Properties predicted by machine learning for possibly hypothetical materials (not first-principles results).

When Mg4Al2RhSe8S (P63) is calculated with ML-r²SCAN+rVV10 shifted to the HSE06 gap, the α_direct at λ = 589 nm is 9.0 per μm.

We ran ML-r2SCAN meta-GGA on SrCa3Th10N16 (Cc, #9) and found that its lattice vibrational free energy at 50 K is 48.8 meV atom⁻¹.

We ran ML-r2SCAN meta-GGA on TiPd6Cu5 (Cmmm, #65) and found that its ε2 at 633 nm is 32.2.

When KAgSF6 (P312, #149) is calculated with ML-r²SCAN shifted to the HSE06 gap, the index of refraction along c at a wavelength of 589 nm is 1.51.